These calculated values have been blurred a little, so none is exact.

As for vacancy-mediated Pt diffusion on the Ti sublattice in titanium disilicide (Fddd, No. 70, C54), the migration barrier E<sub>m</sub> in the [0 1 1] direction with approximate r²SCAN comes out at about 4.4 eV.
Using approximate PBE0, we find that the pairing energy (S<sub>O</sub>[0] + W<sub>Hf</sub>[-3] ⇌ (S<sub>O</sub>–W<sub>Hf</sub>)[-3], isolated defects minus complex) for the W<sub>Hf</sub>–S<sub>O</sub> complex in baddeleyite-type hafnium oxide (remark: some electrons of S_O–W_Hf(-3) may be the host's own; some electrons of W_Hf(-3) may be the host's own; a level of S_O–W_Hf may be missing) is 0.98 eV.
The approximate HSE result for the pairing energy (neutral defects, isolated defects minus complex) of the V<sub>Mo</sub>–N<sub>S</sub> complex in 2H-molybdenum disulfide (remark: N_S–v_Mo can rearrange into a lower defect) is about 0.62 eV.
We report the approximate HSE metastable E<sub>CBM</sub> - E(-2/-3) for La on Zr's site next to a vacancy of O in HfZrO4 (Pc, an ordered alloy) as about 0.39 eV.
Approximate r²SCAN+rVV10 with HSE06 band edges valence band offset of ZrSe<sub>3</sub> with respect to WSe<sub>2</sub> for a vertical WSe<sub>2</sub>/ZrSe<sub>3</sub> heterostructure of monolayers (remark: this method failed a lab check: barrier for holes): about -1.0 eV.
In approximate r²SCAN, the metastable E(+2/+1) - E<sub>VBM</sub> associated with the Ge<sub>Zr</sub>–Cl<sub>O</sub> complex in baddeleyite (zirconia) is about -0.22 eV.
